These calculated values have been blurred a little, so none is exact.

In this work, the GB segregation free energy for Ba dissolved in Au at 550 K at the approximate DFT-r2SCAN level is about -1.8 eV.
Applied to In dissolved in W at 750 K, approximate DFT-r2SCAN gives the GB segregation free energy as about -1.3 eV.
Here the GB segregation free energy for F dissolved in Mo at 600 K is given by approximate DFT-r2SCAN as about -3.33 eV.
For Rh dissolved in Cu at 750 K, approximate DFT-r2SCAN gives the GB segregation free energy as about -0.25 eV.
Based on approximate DFT-r2SCAN, the GB segregation free energy for Si dissolved in Co at 700 K is estimated at about -0.32 eV.
Question: For F dissolved in Ni at 700 K, what is the GB segregation free energy in approximate DFT-r2SCAN? Answer: -1.4 eV.
The predicted GB segregation free energy for Tl dissolved in Mo at 400 K, using approximate DFT-r2SCAN, is about -1.37 eV.
The approximate DFT-r2SCAN prediction for the GB segregation free energy of Mn dissolved in Ti at 400 K is 0.1 eV.
For Ca in Ti at 500 K, the GB segregation free energy at the approximate DFT-r2SCAN level of theory is -0.2 eV.
The GB segregation free energy for W in Mo at 900 K, according to approximate DFT-r2SCAN, is 0.01 eV.
Applied to Bi dissolved in Au at 750 K, approximate DFT-r2SCAN gives the GB segregation free energy as about -0.43 eV.
Density functional theory with approximate DFT-r2SCAN puts the GB segregation free energy for Nb dissolved in Mo at 500 K at 0.0 eV.
For W dissolved in Au at 650 K, the approximate DFT-r2SCAN GB segregation free energy is 0.0 eV.
For the GB segregation free energy for Re dissolved in Mo at 600 K, the approximate DFT-r2SCAN value is about -0.4 eV.
The approximate DFT-r2SCAN functional places the GB segregation free energy for Co dissolved in Ti at 500 K at -0.48 eV.
